Estimates, from a fitted model

Columns: ML-estimated band-gap energy [electron volts]; ML-estimated Debye θ [kelvin]; ML-estimated volume per atom [Å³]; ML-estimated polycrystalline bulk modulus [gigapascals]
C₁₂Cu₁.₂H₁₀Mg₀.₈O₁₁S₂, 2.68 320 10.84 17.7
Sb₂S₂.₉₈Se₀.₀₂, 1.69 210 24.4 27.5
CaCo2Se4, 0.46 260 19.86 59
Eu₂Bi₁.₄₆Sb₀.₅₄S₅, 1.09 210 25.6 47.2
Hg3 O12 S1 W3, 3.21 220 14.79 66
As1 Cs3 Se11 Ta2, 1.48 140 31.2 16.5
Pd1 Se3 Si1, 1.58 180 23.7 26.7
Li₂Hg₃Te₄ (lithium mercury telluride), 1.07 140 28.8 30.4
AgInAl₄Se₈ (silver indium aluminum selenide), 2.33 230 25.2 39.6
Rb₀.₂Cs₀.₈LaGeS₄, 3.50 200 28.2 23.4
Be1 Ge1 Na2 Te4, 1.14 170 28.1 23.7
P₀.₉₉As₀.₀₁RuS, 1.22 580 14.91 168
CaY2ZnS5 (space group Pnma), 2.85 330 22.0 66
Tl₂In₂Se₀.₉₈Te₀.₀₂S₃, 2.27 160 25.8 31.5
Tl₀.₇₆In₀.₈Sn₀.₂₄Se₂ (thallium indium tin selenide), 1.71 150 28.9 24.6
Pb₀.₄Ca₀.₂₅₅Ba₀.₀₄₅Sr₀.₃MoO₄, 3.50 310 14.39 72
In₄P₀.₈Sb₀.₂As₃, 0.50 250 27.6 60
O7Sb0.85Nb0.15 (space group R-3m), 2.78 250 16.18 17.1
Mg1.92Zn0.08Si, 0.88 550 21.3 55
I3 Mn4 Sb2, 1.73 160 28.8 23.9
Cu1 Er1 O1 Se1, 2.49 270 16.19 95
K₃Y₃Sn₇S₂₀ (potassium yttrium tin sulfide), 1.94 220 25.8 26.5
Mo₀.₇W₀.₃S₂ (molybdenum tungsten sulfide) (space group P6₃/mmc), 1.96 290 17.70 54
BAg(WO4)2, 3.05 300 12.19 86
Ti₀.₈₁₂Zr₀.₂₀₃S₂ (titanium zirconium sulfide), 0.76 320 19.81 46.0
Ge₃P₀.₃As₁.₇, 0.78 300 21.3 52
Rb₀.₃₁K₀.₆₉DyS₂ (rubidium potassium dysprosium sulfide) (space group R-3m), 3.76 280 26.3 46.5
Cu₂ZnSn₀.₀₆Ge₀.₉₄S₄, 2.07 340 18.84 83
Ga₀.₈₉In₀.₁₁P (gallium indium phosphide), 2.24 420 20.9 83
Pr₀.₆Y₀.₄MnO₃ (praseodymium yttrium manganese oxide), 1.18 460 11.95 153
K2Mg(SeO3)2, 5.36 350 15.03 44.1
Sn₀.₃₆Ge₀.₆₄Se (space group Pnma), 1.01 200 24.4 35.5